Approximate values from a learned model:

Compound, Space group, Method, Plasma energy [eV]
Mg3NbCo2Cu2Ge, Cm, ML-DFT (r2SCAN), 2.39
Cu2SiSbS4, Pmn21, ML-DFT (r2SCAN), 2.28
NiRh9Ru2, "P4/mmm, tetragonal", ML-DFT (r2SCAN), 5.65
V2Ti2C3, C2/m, ML-DFT (r2SCAN), 3.31
Dy8Sb3N3, P4/mmm, ML-r2SCAN+rVV10, 3.32
Al4Ba2GaIn3, "P-4m2, tetragonal", ML-DFT (r2SCAN), 3.65
Ac2Ca3Hg4Ni2Si2, "F-43m, cubic", ML-r2SCAN+rVV10, 2.48
GeMn2Pd5, "Pbam, orthorhombic", ML-DFT (r2SCAN), 2.82
HfTe3Zn2, "P2_1/m, monoclinic", ML-r2SCAN+rVV10, 1.20
Al2Ga5Sc5, "C2/m, monoclinic", ML-DFT (r2SCAN), 2.90
Cu4Ga4W3, "Immm, orthorhombic", ML-DFT (r2SCAN), 3.66
LaRh16Y3Zn32, "I4/mmm, tetragonal", ML-DFT (r2SCAN), 3.26
Ti2VMn5B2, P4/mbm, ML-DFT (r2SCAN), 3.05
NiZn2, Cmcm, ML-DFT (r2SCAN), 6.22
Al2LaPt, "Cmcm, orthorhombic", ML-DFT (r2SCAN), 3.75
MoN2Zr, "Pnma, orthorhombic", ML-DFT (r2SCAN), 2.86
Ag9Pu2Sc, "Pm-3m, cubic", ML-DFT (r2SCAN), 2.84
SbZr5, "P-62m, hexagonal", ML-DFT (r2SCAN), 2.86
CaCo9MgNi6Pt, "Cmcm, orthorhombic", ML-DFT (r2SCAN), 4.03
Ca2MgPt2, "Immm, orthorhombic", ML-DFT (r2SCAN), 4.97
P13Sc7Zr6, "Cmcm, orthorhombic", ML-DFT (r2SCAN), 3.32
La21Ge8BiSb6Te3, C2/m, ML-r2SCAN+rVV10, 1.06
EuLaNa2Tl, "Cm, monoclinic", ML-DFT (r2SCAN), 1.07
Ir2Zn3Sn5, P-3, ML-DFT (r2SCAN), 3.54